Estimated by a model fitted to DFT

m-hafnium oxide, Li–As defect pair (Li_i–As_O) | ML-predicted HSE06 (remark: shallow levels aren't counted) | (+2/0) charge transition level above the VBM 2.22 eV